Estimates, from a fitted model

Columns: ML-estimated total thermal conductivity [W/(m K)]; ML-estimated bulk modulus K [GPa]; ML-estimated linear thermal expansion coefficient [10⁻⁶/K]; ML-estimated atomic volume Ω [Å³]
Li2LuClO2 3.1 74 19.0 13.1
Na0.05Li0.95F 7.6 65 34.5 8.5
LiLu0.44Y0.56F4 4.2 85 13.0 11.8
Cu0.68Ag0.3In0.85Al0.15Te2 1.3 41.8 8.7 30
Cd0.55Sr0.45F2 1.9 78 18.3 14.5
Ga5Ag12Eu3Ge4O26 1.7 112 6.4 14.0
Pb0.96Ca0.04S 1.7 53 21.0 26
Tl4Cl3Br 0.43 23.0 32.2 30
HgSb4O7 1.5 37.4 13.9 17.0
PtSbSn (F-43m) 9 122 10.8 22
Hg0.92Cd0.08Te 1.0 43.5 5.3 34
Tl6FeAs2S7 0.43 23.4 20.5 26
Ag3RbTb2S5 0.73 55 14.6 23
SnS3 2.8 28.4 13.6 23
YIO 3.5 37.8 17.7 24
BeAl1.96Cr0.04O4 25 239 7.2 8.2
Zn0.42Mg0.58Se 3.8 55 6.7 24
BiB4ClO8 (Cc) 2.2 51 16.4 12.8
BeGeSb2 21 61 6.6 25
Co4LaP12 9 150 8.6 14.3
Zr2Yb2S7 1.3 70 10.1 22
Zr1.12Ir0.6762Rh0.3038Sb0.9 6.3 148 7.6 20
InRbO2 4.2 97 13.3 15.4
P6Sb2As2Te9 0.9 36.2 17.6 27